ML estimates for possibly hypothetical materials

Formula, Space group, System, Theory, Formation energy E_f [eV]
Sr4Ta4O11, Cmmm, "neutral Ta vacancy, Ta-rich", ML-r2SCAN+U, 0.82
Li2HfAlAg4Te6, C2/c, "Va_Al^×, aluminum chemical potential at its upper limit", ML-r2SCAN+D4, 0.89
CaAs4O9, P4/n, "Va_O^×, oxygen chemical potential at its upper limit", ML-r2SCAN+U, 2.33
BiAsP3, P2_1/m, "Va_P^×, phosphorus chemical potential at its upper limit", ML-r2SCAN+rVV10, 0.68
manganese lead nitride MnPbN3, Pnma, "Va_N^×, nitrogen chemical potential at its upper limit", ML-r2SCAN, -0.26
hafnium tin oxide HfSn2O4, P4_2/mbc, "Va_Sn^×, tin chemical potential at its upper limit", ML-r2SCAN, 3.26
MgSi3, C2/m, "neutral Mg vacancy, Mg-rich", ML-r2SCAN, 1.32
intermetallic LaAlBi2, P6/mmm, "Va_Bi^×, bismuth chemical potential at its upper limit", ML-r2SCAN+rVV10, 1.45
CsRa4ScSb3Se8, P2_12_12, "Va_Se^×, selenium chemical potential at its upper limit", ML-r2SCAN+rVV10, 2.49
scandium gallium aluminum oxide ScGa2AlO6, Pna2_1, "Va_O^×, oxygen chemical potential at its upper limit", ML-r2SCAN, 5.15
sodium plutonium nitride Na2PuN2, P-3m1, "Va_N^×, nitrogen chemical potential at its upper limit", ML-r2SCAN+D4, 2.29
rubidium potassium tungsten oxide RbKW2O6, Fm-3m, "Va_O^×, oxygen chemical potential at its upper limit", ML-r2SCAN, 6.42
potassium copper oxide K5Cu3O4, P2_1, "Va_O^×, oxygen chemical potential at its upper limit", ML-r2SCAN+U, 4.14
zirconium hafnium nitride ZrHf4N5, P2/m, "Va_N^×, nitrogen chemical potential at its upper limit", ML-r2SCAN, 3.27
hafnium vanadium ruthenium nitride Hf2V5Ru2N6, Pm, "Va_N^×, nitrogen chemical potential at its upper limit", ML-r2SCAN, 1.67
strontium osmium oxide Sr2OsO3, Immm, "Va_O^×, oxygen chemical potential at its upper limit", ML-r2SCAN, 4.71